Estimates, from a fitted model

For each compound: ML-estimated lattice constant a [Angstrom]; ML-estimated average volume per atom [Å^3]; ML-estimated shear modulus [GPa]; ML-estimated Debye temperature θ_D [K]; ML-estimated enthalpy of formation [eV/at.]
Ca21H14Br16O20 (R32), 4.62 17.47 18.7 280 -2.43
Mn3Tl0.91Si0.04C0.96 (Pm-3m), 4.04 13.15 64 330 -0.05
In₆BaSe₁₀ (P3₂21), 8.0 28.8 15.3 180 -0.85
ScTaO₄ (Fm3̄m), 5.21 11.32 99 520 -3.51
Er₅Dy₃O₁₂ (Ia3̄d), 11.0 14.62 70 390 -3.89
CdNa₂Cl₄ (P4/ncc), 9.3 24.7 9.7 210 -1.81
Ho3In2B3O12 (Ia-3d), 11.3 11.38 77 500 -3.05
P₂.₅₉Mn₀.₄₁Ga (Pm3̄n), 6.6 16.71 59 460 -0.37
Ca₁.₃₅Ni₁₂.₆₅As₇ (P6̄), 8.5 13.44 53 330 -0.44
Rb₂TiGe₀.₁Si₂.₉O₉ (P6₃/m), 7.5 13.71 51 520 -2.99
Tl2Co3H4P4O12 (R-3m), 8.0 12.79 22.9 320 -1.65
AlSc₃O (Pm3̄m), 4.38 16.77 70 530 -1.58
Mo₂Tl₃NaO₈ (P6₃mc), 7.2 17.81 14.1 200 -1.70
Al₃Rb₂ (I4̄m2), 6.9 31.7 13.0 230 -0.07
YbAgK₂F₆ (Fm3̄m), 8.3 16.89 19.3 270 -3.16
Ni₂SbRu (F4̄3m), 5.70 13.34 52 270 -0.14
HSe (P6₃mc), 5.96 18.54 5.3 160 -0.03
NbAlPd2 (Fm-3m), 6.18 15.23 41.1 210 -0.58
Y₀.₈Sm₀.₂Mn₂.₆₅Zn₁₅.₈₉In₃.₄₆ (Fd3̄m), 11.5 16.84 45.6 310 -0.16
Ba₃Be₂Pt₃H₂O₁₂ (P4₂/n), 8.3 12.81 38.1 310 -1.94
Er2Pd2O7 (Fd-3m), 9.9 11.53 94 450 -2.17
La₃Ag₀.₈₂Sn₀.₉₉Ge₀.₀₁S₇ (P6₃), 10.5 23.8 28.2 260 -1.76
CuInS₀.₂₆Se₁.₇₄ (I4̄2d), 5.81 23.8 22.6 230 -0.52
Mn5Si0.63P0.37Al2 (I4/mcm), 7.0 12.92 80 490 -0.32
Al₀.₃B₀.₇N (P6₃mc), 3.06 7.46 221 1300 -1.32
BiTePO (P4/nmm), 4.58 23.7 15.6 160 -0.65
CsInW2O8 (P-3m1), 6.27 19.71 17.5 220 -2.19
Au₀.₂₅W₀.₇₅ (Fm3̄m), 4.91 16.04 107 280 0.21
Yb2HgS4 (Fd-3m), 11.6 24.2 22.8 210 -1.57
DyV2Mn4Si6 (P6/mmm), 5.91 13.48 120 630 -0.49
Gd₀.₀₅Ce₂.₉₅GaO₀.₈₇ (Pm3̄m), 5.21 24.3 35.3 230 -1.40
K₀.₇₂Cu₀.₂₈FeSO (P4/nmm), 5.36 18.97 18.7 290 -1.23